Crystal & Functional & Interfacial energy [J/m^2] \\
\hline
ZrZn2 on Cd2SeTe(001) & ML-r2SCAN & 0.00 \\
AgZn on AlP(110) & ML-r2SCAN & 1.00 \\
AlGaAs2(001) covered by Ti2In5 & ML-r2SCAN & 0.67 \\
GaAs(110) covered by Zr5Ge3 & ML-r2SCAN & 0.27 \\
InGaP2(110) covered by RhGa & ML-r2SCAN & 0.83 \\
IrTe2 on Ge(111) & ML-r2SCAN & 0.36 \\
VB2 on InP(110) & ML-r2SCAN & 1.61 \\
Ti3Sb on CdS(10-10) & ML-r2SCAN & -0.67 \\